Neural-network predictions for materials that may not exist (not calculations).

| Crystal | Space group | Case | Functional | Remark | Result |
|---|---|---|---|---|---|
| Ba2SiMoO6 | R-3m | - | ML-r2SCAN+U | - | formation energy per atom -2.90 eV/atom |
| C30H30N8O6 | P-1 | - | ML-r2SCAN+rVV10 | - | hole effective mass 11.1 m0 |
| copper platinum germanide Cu2Pt3Ge5 | I-43m | - | ML-r²SCAN | - | B_0 139 GPa |
| zirconium titanium carbide ZrTiC | C2/m | (110) face | ML-r²SCAN | - | γ_surf 2.07 J/m² |
| CrPd5Bi | P4/mmm | neutral Cr vacancy, Cr-rich | ML-r²SCAN | - | energy of formation 1.22 eV |
| potassium chromium oxide K5Cr12O20 | C2/m | (001) face | ML-r²SCAN | - | DFT-r2SCAN OOH adsorption energy 2.36 eV |
| calcium magnesium manganese hydride CaMg2MnH8 | P-3m1 | - | ML-r²SCAN | - | predicted VBM–CBM gap 0.56 eV |
| amorphous Zn36Te33W18Ga13 oxide | - | - | ML-r²SCAN | a learned potential made the glass | DC dielectric constant 14.4 |
| Y0.5Bi0.5ScO3/PbTiO3 on Ba0.5Pb0.5Hf0.75Ti0.25O3(001) | - | - | an ML model of a dielectric-dependent hybrid + spin-orbit coupling | this method failed a lab check | VBM of the first layer relative to the second layer -0.30 eV |
| Mg2IrF8 | C2/m | (201) surface, from the bulk band edges | ML-HSE06 | - | ionization potential 9.43 eV |
| niobium osmium arsenide NbOsAs | F-43m | (331) face, from the bulk band edges | ML-r²SCAN | - | ionization potential 4.27 eV |
| Ag | Fm-3m | dilute Sn solute | ML-r²SCAN | - | ΔH_sol (elemental solute reference) 0.04 eV |
| nickel palladium arsenide NiPdAs | P-62m | (11-20) face | ML-r²SCAN | - | γ_surf 0.91 J/m² |
| NbC2 (niobium dicarbide) | P6222 | - | ML-PBEsol | - | predicted VBM–CBM gap 0.00 eV |
| a-SiO2-La2O3-Ta2O5 (20.3 mol% La2O3 and 6.3 mol% Ta2O5, balance SiO2) | - | - | an ML model of a learned potential | - | density 4.22 g/cm^3 |
| Rb2CaCdF6 | Fm-3m | - | ML-r2SCAN, quasi-harmonic to first order | - | mean linear thermal expansion coefficient at 300 K from r2SCAN 16.0 10⁻⁶/K |